NbNiGe2O8 (Pmm2); ML-r2SCAN; energy of formation -1.93 eV/atom
Bi(0001) on ScN(001) (rock salt structure); ML-r²SCAN+rVV10 (remark: this method failed a lab check); work of separation 0.48 J/m²
stack with a mixed oxide of tungsten (75%) and scandium (25%) between amorphous SiO₂ and amorphous HfO₂; ML-r2SCAN (remark: a learned potential made the glass; this method failed a lab check; the HfO2 is largely crystalline); threshold shift -0.156 V
interface between YCu₂ and GaN(0001); ML-r²SCAN with HSE06 band edges (remark: this method failed a lab check); electron barrier 0.97 eV